crystal, symmetry, case, method, result
Si13H13ClN2O3, P2_1, -, ML-r2SCAN+rVV10, hole mass 4 mₑ
AlAgTe2, Pmc2_1, carriers: holes, "ML-HSE06 with spin-orbit coupling where it matters, averaged at 300 K", direction-averaged hole mass from HSE06 0.5 mₑ
Ag7AlCa16O24, R3m, -, ML-r2SCAN meta-GGA, hole mass 4 mₑ
CaVO3F, P4mm, -, ML-r2SCAN meta-GGA, hole mass 2.3 mₑ
Ra2GeS8O28, P2_1/c, -, ML-r2SCAN meta-GGA, hole mass 29 mₑ
LiBC6H3F5, P2_1, -, ML-r2SCAN+rVV10, hole mass 5 mₑ
Tl2C2O7, P-1, -, ML-r2SCAN meta-GGA, hole mass 5 mₑ
Pd4Ag8ZnBe3F24, P1, -, ML-r2SCAN meta-GGA, hole mass 12 mₑ
YNaRb2I6, Fm-3m, -, ML-r2SCAN+rVV10, hole mass 1.2 mₑ
C9Li13Cl3O3, P-1, -, ML-r2SCAN+rVV10, hole mass 3.1 mₑ
VFr2TeS2, C2/m, -, ML-r2SCAN+rVV10, hole mass 5 mₑ
GaMnBaF7, C2/c, -, ML-r2SCAN+U, hole mass 28 mₑ
Mn7CrO8, P42/mmc, -, ML-r2SCAN+U, hole mass 4 mₑ
InRbP2O7, P2_1/c, -, ML-r2SCAN meta-GGA, hole mass 7 mₑ
ordered Na0.5K0.5FeSi2O6, C2, -, ML-r2SCAN+U, hole mass 6 mₑ
TlK3Cl6, P2_1/c, -, ML-r2SCAN+rVV10, hole mass 12 mₑ
Ca2Sb2Te2S3, P-3m1, -, ML-r2SCAN+rVV10, hole mass 0.5 mₑ
K2NiF4-type NiRb2F4, -, -, ML-r2SCAN+U+rVV10, hole mass 16 mₑ
Hf6Ag7F31, R-3, -, ML-r2SCAN meta-GGA, hole mass 35 mₑ
V16H28N2NiO8, P-1, -, ML-r2SCAN+rVV10, hole mass 11 mₑ
HfMnSr2O6, Fm-3m, -, ML-r2SCAN+U, hole mass 2.1 mₑ
Na2SiO3, Pnma, -, ML-r2SCAN meta-GGA, hole mass 6 mₑ
Zr5LaK2O11P, P2_1/m, -, "an ML model of a calculation of effective masses (r2SCAN on HSE06's structure, without spin-orbit coupling)", avg. m_h* 4 mₑ
CrGaO3, R-3, -, ML-r2SCAN+U, hole mass 5 mₑ